Estimates only: a machine-learned model predicted what each named method would give, and no value below is a calculation or measurement. Some random noise has been added.

For the binding energy (cost of moving the two defects far apart, all species neutral) for a single Al atom replacing Te next to an adsorbed Ta atom in monolayer MoTe2, the surrogate HSE06 value is about 0.4 eV.
For a complex of As substituting for O and a single Nb interstitial at nearest-neighbour separation in wurtzite ZnO, the surrogate HSE06 pair dissociation energy (energy needed to split the neutral pair into isolated neutral defects) is about 2.5 eV.
The table lists the surrogate HSE06 pairwise binding energy for a complex of the Pd_Sn substitutional defect and the Cl_O substitutional defect at nearest-neighbour separation in SnO (P4/nmm) (remark: all defects neutral) as 2.38 eV.
Within the surrogate HSE06 approximation, the pair dissociation energy (energy needed to split the neutral pair into isolated neutral defects) for Se occupying one S site next to an added S atom on top of the layer in monolayer WS2 takes the value 0.4 eV.
[surrogate HSE06] The binding energy (drop in energy from two distant neutral defects to one neutral pair) for a defect pair in hexagonal La2O3 with an extra Pd atom between lattice sites next to Sb at a site normally held by O is 3.49 eV.
Entry for the first-neighbour pair formed by a single Zr atom replacing Sc and the Fe_i defect in Sc2O3: surrogate HSE06 pair binding energy (neutral charge states, negative if unbound) = -0.05 eV.
Using surrogate HSE06, we find that the binding energy (cost of moving the two defects far apart, all species neutral) for a single Pt interstitial in the first coordination shell of the B-on-Al substitution in AlN is about 3.6 eV.
For interstitial vanadium in the first coordination shell of the Ge-on-Cu substitution in Cu2O, surrogate HSE06 gives the binding energy (cost of moving the two defects far apart, all species neutral) as 0.5 eV.
Turning to the Cd monovacancy with the Si-on-Cd substitution as its nearest neighbour in zinc-blende CdTe, the surrogate HSE06 defect binding energy (pair and separate parts all uncharged, positive means bound) amounts to 1.9 eV.
[surrogate HSE06] The pairwise binding energy for one H atom in place of a host Mo atom in the first coordination shell of Li at a site normally held by Te in monolayer MoTe2 (remark: all defects neutral) is about 1.5 eV.
Entry for a defect pair in Hf0.5Zr0.5O2 in hafnia's polar orthorhombic form, with Hf and Zr in alternate (001) planes with a single Hf vacancy next to a single Fe atom replacing Hf (remark: all defects neutral): surrogate HSE06 pairwise binding energy = 1.15 eV.
[surrogate HSE06] The complex binding energy (sum of the two neutral formation energies minus that of the neutral pair) for one Co atom in an interstitial position directly beside interstitial Ag in zinc-blende GaP is about 0.7 eV.
The surrogate HSE06 functional places the defect binding energy (pair and separate parts all uncharged, positive means bound) for Au at a site normally held by Ge as a nearest neighbour of the Bi_O substitutional defect in quartz-type GeO2 at 4.3 eV.
Q: What is the surrogate HSE06 neutral-pair binding energy for a single Sb atom replacing W with the Li_W substitutional defect as its nearest neighbour in bulk 2H-WS2? A: 1.0 eV.
In the case of a single Te atom replacing O with a single Bi atom replacing O as its nearest neighbour in monoclinic HfO2 (remark: all defects neutral), the defect-pair binding energy from surrogate HSE06 is 1.1 eV.
